Machine-learning estimates for real and hypothetical materials (not simulated directly)

TaRhTe4 homobilayer by ML-r2SCAN+rVV10 (remark: this method failed a lab check) -> W_sep 0.356 J m⁻²
NaAgAl2F8 (P-1) by ML-DFT-r2SCAN -> effective mass (holes) 15.2 m0
SrNi2Sn2 (I4/mmm, tetragonal) by ML-DFT-r2SCAN -> bulk modulus 73 GPa
InGaAs (In content 93.75%)/HgZnTe (Hg content 50%) heterojunction on GaSb(001) by ML-HSE06+SOC (remark: this method failed a lab check) -> valence band step from Hg0.5Zn0.5Te to In0.9375Ga0.0625As -0.27 eV
ZrN(100)/ML GaSe contact by ML-r2SCAN+rVV10 -> work of adhesion W_adh for rigid separation 1.21 J m⁻²
Sn4Ge3Se14 (I4122, tetragonal) by ML-r2SCAN+rVV10 -> r2SCAN-BTE orientationally averaged lattice thermal conductivity at 300 K in the isotopically pure limit 1.03 W m⁻¹ K⁻¹
Li3SrIn9 (Pm-3m, cubic) by ML-DFT-r2SCAN -> modulus of rigidity 15.2 GPa
P42/mnm TaO2(110) on I41/a BaAu2O4(110) by ML-r2SCAN+rVV10 with HSE06 band edges (remark: this method failed a lab check) -> φBn 1.28 eV
amorphous As35Ni65 by ML-DFT-r2SCAN (remark: a learned potential made the glass) -> static k value 16.4
Pd3SbO8 (Ibca), neutral O vacancy, O-rich by ML-DFT-r2SCAN -> energy of formation 1.42 eV
bcc tungsten, dilute limit of Ru doping by ML-DFT-r2SCAN -> solution energy relative to the elemental solute 0.86 eV
hexagonal La(0001) deposited on monoclinic SrGeO3(10-1) by ML-r2SCAN+rVV10 with HSE06 band edges (remark: this method failed a lab check) -> φBn 0.39 eV
Lu6Nb2C7 (Fm-3m), (211) surface by ML-DFT-r2SCAN -> E_vac − EF 3.04 eV
PrRu4B4 (P42/n), (100) surface by ML-DFT-r2SCAN -> surface energy σ 2.29 J m⁻²
In0.1875Al0.8125As0.75P0.25/In0.3125Ga0.6875As0.1875P0.8125 heterojunction on AlAs0.375Sb0.625(001) by ML-HSE06+SOC (remark: this method failed a lab check) -> conduction band step from In0.1875Al0.8125As0.75P0.25 to In0.3125Ga0.6875As0.1875P0.8125 -0.24 eV
amorphous Al0.39B0.31Si0.24Zn0.06O1.59 by ML-r2SCAN+rVV10 (remark: a learned potential made the glass) -> mass density (ρ) 2.56 g/cm³